La3Si5 (Cmcm), (111) surface
functional: an ML model of the study of adsorption in HSE06+D4 (starting from r2SCAN's structures)
CO adsorption energy (HSE06+D4): -1.2 eV

Ta2ZrO7 (No. 166), (10-14) facet
functional: an ML model of the study of adsorption in HSE06 (starting from r2SCAN's structures)
ΔE_F* (HSE06): 1.3 eV

USe2O9 (No. 2), (001) facet
functional: an ML model of the study of adsorption in HSE06 (starting from r2SCAN+rVV10's structures)
ΔE_H* (HSE06): -0.6 eV

Bi2Sr2O2Se3 (No. 12), (20-1) facet
functional: an ML model of the study of adsorption in HSE06 (starting from r2SCAN's structures)
ΔE_ads(OH) at the HSE06 level: 1.2 eV

Hg2Nb (No. 123), (100) facet
functional: an ML model of the study of adsorption in HSE06 (starting from r2SCAN's structures)
ΔE_O* (HSE06): -1.0 eV

PdGaSn (F-43m), (100) surface
functional: ML-RPBE
OH adsorption energy (RPBE): -0.2 eV

Cu3Ir4 (I4/mmm), (107) surface
functional: an ML model of the study of adsorption in HSE06 (starting from r2SCAN's structures)
ΔE_H* (HSE06): -0.7 eV

CuFe2Ge (No. 164), (0001) facet
functional: an ML model of the study of adsorption in HSE06 (starting from r2SCAN's structures)
ΔE_H* (HSE06): -0.1 eV

NdAlTeO6 (P-31c), (11-22) surface
functional: ML-RPBE
E_ad of H using RPBE: -1.1 eV

Sn2Al2Y (No. 164), (01-11) facet
functional: ML-r2SCAN
DFT-r2SCAN adsorption energy of atomic fluorine: -2.1 eV

Pt2LaP2 (No. 139), (100) facet
functional: ML-RPBE
E_ad of H using RPBE: -0.2 eV

Cu3Pd5 (No. 166), (0001) facet
functional: an ML model of the study of adsorption in HSE06+D4 (starting from r2SCAN+rVV10's structures)
ΔE_ads of O (HSE06-D4): 1.4 eV

In2Zr6C (No. 123), (201) facet
functional: ML-RPBE
E_ad of H using RPBE: -1.1 eV

CaO2SiAs (P1), (01-1) surface
functional: an ML model of the study of adsorption in HSE06 (starting from r2SCAN's structures)
ΔE_H* (HSE06): -0.4 eV

GaCdAsS (No. 160), (11-20) facet
functional: an ML model of the study of adsorption in HSE06 (starting from r2SCAN's structures)
ΔE_N* (HSE06): 1.8 eV

L12 MgPt3, (111) facet
functional: ML-r2SCAN
adsorption energy of CH3 calculated with the r²SCAN functional: 0.5 eV